A fitted model's guesses

crystal & space group & case & method & remark & result \\
\hline
SrIrGa3 & Cmcm, no. 63 & - & ML-r2SCAN & - & ρ(300 K) 33.5 uOhm cm \\
Sc3Nb electrode on amorphous SiO2 & - & - & ML-r2SCAN & a learned potential made the glass & work of separation W_sep without relaxation 3.86 J m⁻² \\
K3Pb2PaTe6 & C2/m & - & ML-r2SCAN+rVV10 & - & hole mass 1.15 m0 \\
K3CuSn4 & Pmmn & - & ML-HSE06 & - & electronic part of the relative permittivity (εel) 9.4 \\
InGaAs (In fraction 0.4375)/Al0.3125Ga0.6875As0.25Sb0.75 heterostructure, (001) orientation, at the in-plane lattice constant of InP & - & - & ML-HSE06 + spin-orbit coupling & this method failed a lab check & VBM of the first layer relative to the second layer -0.49 eV \\
tungsten containing dissolved iodine at 900 kelvin & - & - & ML-r2SCAN & - & grain boundary segregation free energy -2.32 eV \\
Ba6NbP2 & C2/m, no. 12 & - & ML-r2SCAN+rVV10 & - & formation energy -0.60 eV per atom \\
Ru in Ni at 550 K & - & - & ML-r2SCAN & - & grain boundary segregation free energy -0.23 eV \\
Zn3CuO4 & Pmn21, no. 31 & - & ML-r2SCAN & - & hole mass 2.85 m0 \\
ZrCoRuAu & F-43m & - & ML-r2SCAN+rVV10 & - & shear elastic modulus 61 GPa \\
ZnCdSe (Zn fraction 0.875)/InAlP (In fraction 0.5) heterostructure, (001) orientation, at the in-plane lattice constant of Zn0.875Cd0.125Se & - & - & ML-HSE06 + spin-orbit coupling & this method failed a lab check & CBM of the second layer relative to the first layer 0.22 eV \\
amorphous Ga42Pd37In21 oxide & - & - & ML-r2SCAN+rVV10 & a learned potential made the glass & formation energy per atom -1.66 eV per atom \\
C6H10N4Se4 & P-1, no. 2 & - & ML-r2SCAN+rVV10 & - & effective mass of electrons 2.16 m0 \\
LaAlTe2 & Pm, no. 6 & - & ML-HSE06 & - & predicted band gap 0.48 eV \\
CdRaRuO4 & I4mm & (001) surface & ML-RPBE & - & RPBE-calculated hydrogen adsorption energy ΔE_H* -0.42 eV \\
La3NI3 & I4132 & - & ML-r2SCAN+rVV10 & - & bulk elastic modulus 43.0 GPa \\